Surrogate-model predictions

| Compound | Method | Work of separation [J/m²] |
|---|---|---|
| C2/m Al2O3(100) on F-43m AlSb(110) | surrogate r2SCAN+rVV10 | 0.2 |
| InGaP2(112) [zincblende (110)] grown on hexagonal MoS2(0001) | surrogate r2SCAN+rVV10 | 0.3 |
| I4/mmm TiGa3(112) on Fm-3m YH2(111) | surrogate r2SCAN+rVV10 | 1.8 |
| Fm-3m PtSn2(111) on P63/mmc Nb2AlC(0001) | surrogate r2SCAN+rVV10 | 2.9 |